# Learned estimates of DFT results for materials that may not exist (not simulated directly)

amorphous B46H16Zr38 at 1.552 g/cm³ | ML-r2SCAN+rVV10 (remark: a learned potential made the glass) | E: 121 GPa
amorphous Hf49Nb28Si23 oxide | ML-r2SCAN+rVV10 (remark: a learned potential made the glass) | E: 98 GPa
amorphous Zr63Ta26Al11 oxide | ML-r2SCAN+rVV10 (remark: a learned potential made the glass) | E: 128 GPa
glassy H53B27N10Ta10 (2.170 g/cc) | ML-r2SCAN+rVV10 (remark: a learned potential made the glass) | E: 195 GPa
amorphous Hf65B31O4 at 2.314 g/cm³ | ML-r2SCAN+rVV10 (remark: a learned potential made the glass) | E: 155 GPa
glassy 83.7MgO-16.3Ta2O5 (mol%) | ML-r2SCAN+rVV10 (remark: a learned potential made the glass) | E: 121 GPa
glassy Si0.67Mg0.33O0.668N0.668 | ML-r2SCAN+rVV10 (remark: a learned potential made the glass) | E: 155 GPa
melt-quenched amorphous Co56P23Ti21 | ML-r2SCAN (remark: a learned potential made the glass; the modulus is about 15% above a fully relaxed glass's) | E: 176 GPa
amorphous Nb48Ge52 at 2.719 g/cm³ | ML-r2SCAN+rVV10 (remark: a learned potential made the glass) | E: 159 GPa
glassy 59.5HfO2-26.6P2O5-13.9ZrO2 (mol%) | ML-r2SCAN+rVV10 (remark: a learned potential made the glass) | E: 86 GPa
amorphous Si85Co15 oxide | ML-r2SCAN+rVV10 (remark: a learned potential made the glass) | E: 66 GPa
glassy C65Si26H9 (2.134 g/cc) | ML-r2SCAN+rVV10 (remark: a learned potential made the glass) | E: 156 GPa
glassy 46SiO2-36BaO-18ZrO2 (mol%) | ML-r2SCAN+rVV10 (remark: a learned potential made the glass) | E: 61 GPa
amorphous Ni48Hf27La13Lu12 oxide | ML-r2SCAN+rVV10 (remark: a learned potential made the glass) | E: 111 GPa
glassy 57TeO2-43SiO2 (mol%) | ML-r2SCAN+rVV10 (remark: a learned potential made the glass) | E: 52 GPa
amorphous Ge91Si9 oxide | ML-r2SCAN+rVV10 (remark: a learned potential made the glass) | E: 45 GPa
glassy B0.71Mg0.22Si0.07O1.036N0.259 | ML-r2SCAN+rVV10 (remark: a learned potential made the glass) | E: 68 GPa
amorphous Ni69Ta31 | ML-r2SCAN (remark: a learned potential made the glass; the modulus is about 15% above a fully relaxed glass's) | E: 148 GPa
glassy Ge25Ti5Se70 | ML-r2SCAN+rVV10 (remark: a learned potential made the glass) | E: 15 GPa
glassy 59.1Ga2O3-26.1SiO2-10.4Al2O3-4.3In2O3 (mol%) | ML-r2SCAN+rVV10 (remark: a learned potential made the glass) | E: 108 GPa
amorphous Ta67Zr26Ge7 oxide | ML-r2SCAN+rVV10 (remark: a learned potential made the glass) | E: 98 GPa
glassy 65.3HfO2-23.8TiO2-7.3SiO2-3.6La2O3 (mol%) | ML-r2SCAN+rVV10 (remark: a learned potential made the glass) | E: 130 GPa
amorphous Ti73Mg27 oxynitride with 37% N | ML-r2SCAN+rVV10 (remark: a learned potential made the glass) | E: 148 GPa
glassy 37In2O3-50.7ZnO-12.3SnO2 (mol%) | ML-r2SCAN+rVV10 (remark: a learned potential made the glass) | E: 106 GPa
melt-quenched amorphous Ni23Fe46B31 | ML-r2SCAN (remark: a learned potential made the glass; the modulus is about 15% above a fully relaxed glass's) | E: 187 GPa
glassy Sb42Se52In6 | ML-r2SCAN+rVV10 (remark: a learned potential made the glass) | E: 22 GPa
glassy As17Ag22Ge61 | ML-r2SCAN+rVV10 (remark: a learned potential made the glass) | E: 60 GPa
glassy Si0.69Mg0.25B0.06O0.576N0.763 | ML-r2SCAN+rVV10 (remark: a learned potential made the glass) | E: 160 GPa
glassy Al0.62B0.38O1.036N0.309 | ML-r2SCAN+rVV10 (remark: a learned potential made the glass) | E: 137 GPa
glassy Ge15Te49Se36 | ML-r2SCAN+rVV10 (remark: a learned potential made the glass) | E: 17 GPa
melt-quenched amorphous Fe76Al16Ni8 | ML-r2SCAN (remark: a learned potential made the glass; the modulus is about 15% above a fully relaxed glass's) | E: 142 GPa
glassy La0.69Ti0.31O0.662N0.662 | ML-r2SCAN+rVV10 (remark: a learned potential made the glass) | E: 84 GPa